ZrTi4MoO13 [No. 12]
functional: ML-r²SCAN+rVV10
average electron effective mass: 1.5 m_0